Surrogate-model predictions

crystal  theory  remark  interfacial work of separation [J/m2]
Pm-3m ZrRh3(110) on Fm-3m SrF2(110)  ML-r2SCAN+rVV10  this method failed a lab check: work of separation  1.41
AgCoO$_{2}$ (10$\bar{1}$0) covered by Sr$_{2}$Nb$_{5}$O$_{9}$ (001)  ML-r2SCAN+rVV10  this method failed a lab check: work of separation  1.36
RuO$_{2}$ (110) covered by YbIn (110)  ML-r2SCAN+rVV10  -  3.26
Nd$_{2}$O$_{3}$ (01$\bar{1}$1) covered by TaSb$_{2}$ (20$\bar{1}$)  ML-r2SCAN+rVV10  this method failed a lab check: work of separation  1.05
Os (10$\bar{1}$1) covered by Ni$_{3}$N (10$\bar{1}$1)  ML-r2SCAN+rVV10  -  5.21
RbTmS$_{2}$ (10$\bar{1}$1) covered by PaAs$_{2}$ (001)  ML-r2SCAN+rVV10  this method failed a lab check: work of separation  0.54
R3m NiS(11-20) on F-43m YPtSb(110)  ML-r2SCAN+rVV10  this method failed a lab check: work of separation  1.54
CaSO$_{4}$ (010) covered by MoSi$_{2}$ (001)  ML-r2SCAN+rVV10  this method failed a lab check: work of separation  0.47